{"formula": "La2Ni2Ag3", "sg": "C2/m", "xc": "ML-r²SCAN", "universal anisotropy index": 0.84}
{"formula": "As4Se3S3", "sg": "Pmc21", "xc": "ML-r2SCAN+rVV10", "universal anisotropy index": 3.6}
{"formula": "YAgZnTi2", "sg": "I-4m2", "xc": "ML-r²SCAN", "universal anisotropy index": 0.98}
{"formula": "CaSc2In24Ag12", "sg": "P-62m", "xc": "ML-r²SCAN", "universal anisotropy index": 0.48}
{"formula": "Ca2CdSb", "sg": "Amm2", "xc": "ML-r2SCAN+rVV10", "universal anisotropy index": 0.274}
{"formula": "CuBiSe4", "sg": "P-1", "xc": "ML-r2SCAN+rVV10", "universal anisotropy index": 3.3}
{"formula": "Pt3Al7", "sg": "I-43m", "xc": "ML-r²SCAN", "universal anisotropy index": 0.140}
{"formula": "Ca2SbRhZn4", "sg": "Amm2", "xc": "ML-r²SCAN", "universal anisotropy index": 1.85}
{"formula": "Y2PdAl3", "sg": "R-3m", "xc": "ML-r²SCAN", "universal anisotropy index": 0.039}
{"formula": "TiV3B4", "sg": "Pmm2", "xc": "ML-r²SCAN", "universal anisotropy index": 0.088}
{"formula": "Pr2Si2S7", "sg": "C2", "xc": "ML-r²SCAN", "universal anisotropy index": 1.16}
{"formula": "CeAuIn", "sg": "P-62m", "xc": "ML-r²SCAN", "universal anisotropy index": 0.72}
{"formula": "Ba2Sr5Al4S13", "sg": "C2/c", "xc": "ML-r²SCAN", "universal anisotropy index": 0.197}
{"formula": "Y8Si3Te3S", "sg": "R-3m", "xc": "ML-r2SCAN+rVV10", "universal anisotropy index": 0.64}
{"formula": "LiCo4InO8", "sg": "F-43m", "xc": "ML-r²SCAN", "universal anisotropy index": 0.48}
{"formula": "AlTiAsO6", "sg": "P-31c", "xc": "ML-r2SCAN+U", "universal anisotropy index": 0.195}
{"formula": "Fe2W3O8", "sg": "R3m", "xc": "ML-r2SCAN+U", "universal anisotropy index": 0.73}
{"formula": "Na2TlSn2Cl7", "sg": "I4/mcm", "xc": "ML-r2SCAN+rVV10", "universal anisotropy index": 1.14}
{"formula": "Ti10Co3Cu2Sn5", "sg": "P-3", "xc": "ML-r²SCAN", "universal anisotropy index": 0.45}
{"formula": "Ti4CrZrC2", "sg": "P-6m2", "xc": "ML-r²SCAN", "universal anisotropy index": 0.41}
{"formula": "YMg5ZnN6", "sg": "Cmc21", "xc": "ML-r²SCAN", "universal anisotropy index": 0.37}
{"formula": "Hf5Nb13Sn8C12", "sg": "P2/m", "xc": "ML-r²SCAN", "universal anisotropy index": 0.53}
{"formula": "Mg4Ni3Pt", "sg": "I4/mmm", "xc": "ML-r²SCAN", "universal anisotropy index": 2.05}
{"formula": "TiBaZn2In2", "sg": "P-3m1", "xc": "ML-r²SCAN", "universal anisotropy index": 0.51}
{"formula": "CeAl12", "sg": "P42/mnm", "xc": "ML-r²SCAN", "universal anisotropy index": 0.158}
{"formula": "In3Mo2S7", "sg": "P-6", "xc": "ML-r²SCAN", "universal anisotropy index": 4.5}
{"formula": "SrY2F8", "sg": "C2/m", "xc": "ML-r²SCAN", "universal anisotropy index": 2.05}
{"formula": "FrAs5S8", "sg": "F-43m", "xc": "ML-r²SCAN", "universal anisotropy index": 0.89}
{"formula": "Na5Au3Hf4O12", "sg": "C2/m", "xc": "ML-r²SCAN", "universal anisotropy index": 2.35}
{"formula": "SrCa3SiN4", "sg": "I41/a", "xc": "ML-r²SCAN", "universal anisotropy index": 0.32}
{"formula": "Sr12Ca2Y2InRu", "sg": "P-31m", "xc": "ML-r²SCAN", "universal anisotropy index": 1.32}
{"formula": "Zr2Ir4PdSi3", "sg": "Cmmm", "xc": "ML-r²SCAN", "universal anisotropy index": 0.33}